Surrogate-model predictions for possibly hypothetical materials (not calculations):

We ran ML-r2SCANh on Mg2Er3ClO6 in Cmcm (remark: without LO-TO splitting) and found that its highest-frequency Γ mode without LO–TO splitting is 685 cm-1.
When Co2Ga5Mg2Ge5 in P4/mmm is calculated with ML-DFT-r2SCAN (remark: without LO-TO splitting), the highest-frequency Γ mode without LO–TO splitting is 295 cm-1.
When Nb2Ta6Sr3As4O29 in P1 is calculated with ML-DFT-r2SCAN (remark: without LO-TO splitting), the highest-frequency Γ mode without LO–TO splitting is 966 cm-1.
When Al2Be2Sr3As2O11 in C2 is calculated with ML-DFT-r2SCAN (remark: without LO-TO splitting), the highest-frequency Γ mode without LO–TO splitting is 1023 cm-1.
When Co4SrO8 in C2/m is calculated with ML-r2SCAN+U (remark: without LO-TO splitting), the highest-frequency Γ mode without LO–TO splitting is 646 cm-1.
When BeAg2SiTe3Se in Cm is calculated with ML-r2SCAN+rVV10 (remark: without LO-TO splitting), the highest-frequency Γ mode without LO–TO splitting is 490 cm-1.
When MnCa2SiO6 in P3121 is calculated with ML-r2SCAN+U (remark: without LO-TO splitting), the highest-frequency Γ mode without LO–TO splitting is 947 cm-1.
When La2N4F2 in C2/m is calculated with ML-r2SCANh (remark: without LO-TO splitting), the highest-frequency Γ mode without LO–TO splitting is 2163 cm-1.
We ran ML-DFT-r2SCAN on AlLaO3 in Pm-3m (remark: without LO-TO splitting) and found that its highest-frequency Γ mode without LO–TO splitting is 664 cm-1.
When PbCaBa2Se4 in P2/m is calculated with ML-r2SCAN+rVV10 (remark: without LO-TO splitting), the highest-frequency Γ mode without LO–TO splitting is 185 cm-1.
We ran ML-DFT-r2SCAN on BiIO7S in Amm2 (remark: without LO-TO splitting) and found that its highest-frequency Γ mode without LO–TO splitting is 1164 cm-1.
When RuTe2 in P-1 is calculated with ML-DFT-r2SCAN (remark: without LO-TO splitting), the highest-frequency Γ mode without LO–TO splitting is 236 cm-1.
We ran ML-r2SCAN+rVV10 on Bi10TmBa11P in R3m (remark: without LO-TO splitting) and found that its highest-frequency Γ mode without LO–TO splitting is 193 cm-1.
We ran ML-DFT-r2SCAN on In2Mg4O7 in P-1 (remark: without LO-TO splitting) and found that its highest-frequency Γ mode without LO–TO splitting is 655 cm-1.
We ran ML-r2SCAN+rVV10 on Li2B6H7CO8 in P42nm (remark: without LO-TO splitting) and found that its highest-frequency Γ mode without LO–TO splitting is 3284 cm-1.
When Zn3W2Se9 in P21/m is calculated with ML-DFT-HSE06 (remark: without LO-TO splitting), the highest-frequency Γ mode without LO–TO splitting is 334 cm-1.
When Tl2Cd3Te4 in P-3m1 is calculated with ML-r2SCAN+rVV10 (remark: without LO-TO splitting), the highest-frequency Γ mode without LO–TO splitting is 145 cm-1.
When Nb3Ca2CsO10 in P4/mmm is calculated with ML-DFT-r2SCAN (remark: without LO-TO splitting), the highest-frequency Γ mode without LO–TO splitting is 933 cm-1.
When Rb8Sr7PbO24 in R-3m is calculated with ML-DFT-r2SCAN (remark: without LO-TO splitting), the highest-frequency Γ mode without LO–TO splitting is 905 cm-1.
When Ba2Nd4TaGa3O15 in P2 is calculated with ML-DFT-r2SCAN (remark: without LO-TO splitting), the highest-frequency Γ mode without LO–TO splitting is 773 cm-1.
We ran ML-r2SCAN+U on Ag3TbSi4O12 in Im-3 (remark: without LO-TO splitting) and found that its highest-frequency Γ mode without LO–TO splitting is 811 cm-1.
When B5O3N3 in Cc is calculated with ML-DFT-r2SCAN (remark: without LO-TO splitting), the highest-frequency Γ mode without LO–TO splitting is 1541 cm-1.
We ran ML-r2SCAN+U on Fe2LuO6 in P-1 (remark: without LO-TO splitting) and found that its highest-frequency Γ mode without LO–TO splitting is 767 cm-1.
We ran ML-DFT-r2SCAN on RbHf2P3O12 in P63/mmc (remark: without LO-TO splitting) and found that its highest-frequency Γ mode without LO–TO splitting is 1267 cm-1.